# Surrogate-model predictions for known or invented materials (not calculations)

Pb(100)/HfS2 monolayer contact; ML-r2SCAN+rVV10 with HSE06 band edges (remark: this method failed a lab check); Ec − EF at the interface 0.26 eV
BaInAlCl6 (P3m1), point defect Mg_Al; ML-HSE06 (remark: further charges may be stable); (0/-) thermodynamic transition level above the valence band edge 0.95 eV
Mo(110)/MoSSe monolayer (Se side down) contact; ML-r2SCAN+rVV10 with HSE06 band edges (remark: this method failed a lab check); Ec − EF at the interface 0.88 eV
ZnPoF (C2), at T = 300 K; ML-r2SCAN; isotopically pure lattice thermal conductivity 1.26 W/(m·K)
Li2C4Si4O13 (P-1), (0 0 1) slab; ML-r2SCAN+U; ionization energy 6.69 eV
Y2HfTiPb4N8 (P4/nmm), (0 0 1) slab; ML-RPBE; OH adsorption energy (RPBE) 0.58 eV
BePd/InGaAs2(001) Schottky contact; ML-r2SCAN; interfacial energy 0.88 J/m²
Bi3Ru on amorphous Al2O3; ML-r2SCAN (remark: a learned potential made the glass); work of separation with slabs frozen at the interface geometry 0.15 J/m²
Y (Im-3m), dilute Cu impurity; ML-r2SCAN; heat of solution ΔH_sol from the pure element 0.40 eV
amorphous Mo69Si31; ML-r2SCAN (remark: a learned potential made the glass; the modulus is about 15% above a fully relaxed glass's); E-modulus 206 GPa
Sr9Eu2Sb8Au4 (C2/m), (001) surface; ML-r2SCAN+rVV10; work function φ 2.84 eV
KNdTe2(10-14) [R-3m] on AgBr(110) [Fm-3m], fit 2; ML-r2SCAN+rVV10 with HSE06 band edges (remark: 4f levels left out); VBO (KNdTe2 relative to AgBr) 0.81 eV
amorphous SiO2/HfO2 with an oxide layer of 75% La and 25% Nd; ML-r2SCAN (remark: a learned potential made the glass; this method failed a lab check; the HfO2 is largely crystalline); Vt shift -0.631 V
Cu3Mn3Ga2P2S6 (P21/m); ML-r2SCAN+rVV10; bulk modulus K 71 GPa
Na5PaO5 (C2/m); ML-r2SCAN; optical permittivity ε_opt 3.00
Cu2CdTiS4 (I-4), point defect Fe_Cu; ML-r2SCAN+rVV10 with HSE06 band edges (remark: further charges may be stable); (0/-) thermodynamic transition level above the valence band edge 2.00 eV
amorphous Ga21As10Se52S17; ML-r2SCAN+D3 (remark: a learned potential made the glass); E_form -0.30 eV per atom
Al6GaBi2 (Pnma); ML-r2SCAN+rVV10; free-carrier plasma frequency 5.54 eV
ordered Al0.125Ga0.875As (F-43m), point defect Cu_i; an ML model of the study of a defect (r2SCAN, against HSE06's band edges) (remark: further charges may be stable); defect formation energy E_f (EF at midgap, most favorable chemical potentials) 1.51 eV
LaBeB3O7 (Pc); ML-r2SCAN; εs 12.2
Zn3AlAsSe3 (C222_1), neutral point defect V_Zn, Zn-rich; ML-r2SCAN; defect formation enthalpy ΔHf 2.89 eV
Sb(0001)/ZrS2 monolayer contact; ML-r2SCAN+rVV10; unrelaxed interfacial cleavage energy 0.28 J/m²
Ba7SrTi8O24 (I4mm), barium–strontium anti-site defect pair, charge: 0; ML-r2SCAN; energy cost of swapping two nearby atoms -0.06 eV
Zr6CoAuC4 (Pmmn); ML-r2SCAN; estimated energy band gap 0.00 eV